Learned estimates of DFT results for real and hypothetical materials (not first-principles results):

amorphous Ga10Si9Te81
functional: ML-r2SCAN+D3
remark: a learned potential made the glass
formation energy E_f: 0.0 eV per atom

orthorhombic C16H14ClY3O2 (space group C2221)
functional: ML-r2SCAN+rVV10
estimated VBM–CBM gap: 3.1 eV

orthorhombic MgNi2Sn2 (space group Pmmn)
functional: ML-DFT-PBEsol
bulk resistivity at room temperature: 10 uOhm cm

amorphous Si27Ti5Se68
functional: ML-DFT (r2SCAN)
remark: a learned potential made the glass
static relative permittivity: 6.4

triclinic GaHf4O9 (space group P1)
functional: ML-r2SCAN and PBEsol+U
static relative permittivity: 24

monoclinic As2Be (space group P21/c)
functional: ML-DFT (r2SCAN)
r2SCAN-BTE orientationally averaged lattice thermal conductivity at 300 K in the isotopically pure limit: 43 W/m·K

2L-AuSe
functional: ML-r2SCAN+rVV10
remark: this method failed a lab check
work of separation W_sep: 0.40 J/m^2

orthorhombic Gd2InSi2 (space group Cmmm), (010) facet
functional: ML-DFT (r2SCAN)
DFT-r2SCAN CO adsorption energy: -1.3 eV